ML-r²SCAN gives Tl₂CaO₄ [Cmcm] a Debye temperature of 319 K.
ML-r²SCAN gives CuCr₂TeSe₃ [R3̄m] a highest plasma frequency of 2.26 eV.
ML-r2SCAN+rVV10 predicts that the (110) surface of Ge₂SeS [Pmc2₁] has an estimated gap at face of 1.16 eV.
ML-r2SCAN+rVV10 predicts that N₁₆H₂₄I₂O₈ [P1̄] has an estimated least direct gap slope with log volume of 0.64 eV.
ML-r²SCAN gives Ca₂Sb₂TeO₉ [P1̄] an estimated gap slope with log volume of -1.09 eV.
ML-r²SCAN gives Y4RuGe8 [P-1] a reflectance (450 nm) of 49.2 %.
ML-r²SCAN predicts that Na6SrS4 [P63mc] has an electron mass (along c) of 0.36 m_e.
ML-HSE gives CdIn2GeN4 [I-42m] an electronic polarisability of 17.4 Å³ per formula unit.